Task: estimate the ML-r2SCAN result for Pt5In3 [Cmmm].
Answer: modulus of elasticity 144 GPa

Q: What does ML-r2SCAN+rVV10 give for CaInTe3Pd4 [Cm]?
A: The modulus of elasticity is 51 GPa.